Output of a DFT surrogate for known or invented materials (not calculations).

crystal & space group & system & theory & result \\
\hline
LaSc$_3$O$_6$(110) surface & Pc & - & ML-r2SCAN & surface energy 1.23 J/m² \\
face-centered cubic metallic silver & - & dilute Ge solute & ML-r2SCAN & heat of solution from its element 0.46 eV \\